Predictions of a model fitted to DFT for real and hypothetical materials.

Task: estimate the ML-r2SCAN+rVV10 result for a-BYPOx (B:Y:P = 61:22:17) (remark: a learned potential made the glass).
Answer: Young modulus 61 GPa

Q: What does ML-r2SCAN+rVV10 give for a-In–Ge–As–Se (5 at.% In, 13 at.% Ge, 8 at.% As and 74 at.% Se) (remark: a learned potential made the glass)?
A: The Young modulus is 15 GPa.